Parameter used for Ag3Nb8K3P5O35 — ML-estimated volume per atom: 14.2 Å³
Product: Mn2NbGe3OsPt2
ML-estimated volume per atom: 16.57 Å³ per atom